# Output of a DFT surrogate for real and hypothetical materials (not simulated directly)

1. tetragonal Ba5OAu2 (I4/mcm, No. 140): ML-DFT-r2SCAN Debye temperature 116 K
2. AgAlSn2O6 (C2/c): ML-DFT-r2SCAN electron polaron mass 0.6 m_e